Please note that all values here are machine-learned estimates of the indicated method's results, not actual calculations or measurements. Some random noise has been added.

The impurity-modified work of separation that surrogate r2SCAN assigns to Ta(110) deposited over 4.9e14 atoms/cm² of C on N-ended ε-Fe2N-type Ta2N(-12-11) (remark: not checked against measurements) is 3.8 J/m2.
In the surrogate HSE06 description of a complex of Cr at an interstitial site and one Pt atom in an interstitial position at nearest-neighbour separation in Ge (Fd-3m), the association energy (energy released on pairing, with all species neutral) is 0.6 eV.
When Sn on a host lattice site at an interface site in the amorphous Sc0.8Y0.2O1.5/Si(001) stack (remark: an idealized interface; a learned potential made the glass) is treated with surrogate r2SCAN, the bulk-to-interface transfer energy (dopant energy at the best interface site minus that in the semiconductor) is about -0.2 eV.
Modelling substitutional C on the O site and a single Re atom replacing Sr in adjacent positions in the tetragonal SrTiO3 lattice with surrogate HSE06, one finds that the pair dissociation energy (energy needed to split the neutral pair into isolated neutral defects) is 4.6 eV.
The short answer is that the surrogate r2SCAN relaxed separation work for the Na(110)-on-B-ended ZrB2(0001) (aluminium diboride structure) interface carrying 3.8 atoms of N per square nanometre (remark: not checked against measurements) is 1.1 J/m2.
The binding energy for one C atom in place of a host Si atom next to an extra Hf atom between lattice sites in silicon (remark: all defects neutral), according to surrogate HSE06, is about 0.50 eV.
The dopant segregation energy (positive if the dopant prefers the semiconductor interior to every interface site) for a single Te atom replacing Si at the PtGe/Si(001) interface (remark: an idealized interface), according to surrogate r2SCAN, is -1.22 eV.
